Properties predicted by machine learning for known or invented materials (not first-principles results)

- Cd2Ti2O(PO4)2 (P-1): ML-r2SCAN effective mass of electrons 3.9 m_e
- CaLaH₃F₂ (P4̄m2): ML-r2SCAN effective mass of electrons 1.42 m_e
- Ba4Co2NbMoO12 (Cmmm): ML-r²SCAN+U effective mass of electrons 3.4 m_e
- Na₂Ba₆Si₄O₁₅ (P2₁/c): ML-r2SCAN effective mass of electrons 0.58 m_e
- cesium cadmium telluride Cs₂Cd₃Te₄ (Ibam): ML-r²SCAN+rVV10 effective mass of electrons 0.224 m_e
- rubidium zinc nickel fluoride Rb₆Zn₄Ni₅F₂₄ (P2): ML-r²SCAN+U effective mass of electrons 6.0 m_e
- Rb₂K₅O₂Cl₃ (P1): ML-r²SCAN+rVV10 effective mass of electrons 0.47 m_e
- sodium lithium iridium selenide NaLiIr₂Se₄ (Pmna): ML-r²SCAN+rVV10 effective mass of electrons 0.58 m_e
- potassium nickel thorium oxide KNiThO₃ (P1̄): ML-r²SCAN+rVV10 effective mass of electrons 5.7 m_e
- Sr3InCrO6 (R-3c): ML-r²SCAN+U effective mass of electrons 0.45 m_e
- copper zirconium sulfide Cu₂ZrS₃ (P2₁/m): ML-r2SCAN effective mass of electrons 0.96 m_e
- Cs3Mo4O4(VO4)3 (P1): ML-r²SCAN+U effective mass of electrons 17.2 m_e
- Ca₄Ti₄GeSi₃O₂₀ (P1): ML-r2SCAN effective mass of electrons 2.06 m_e
- SrInAlSe4 (P4/nbm): ML-r²SCAN+rVV10, without spin-orbit coupling, over all directions effective mass of electrons 0.31 m_e
- La5Y4O15 (P21/c): ML-r²SCAN+U effective mass of electrons 13.1 m_e
- SrMnH9 (P21): ML-r2SCAN effective mass of electrons 1.89 m_e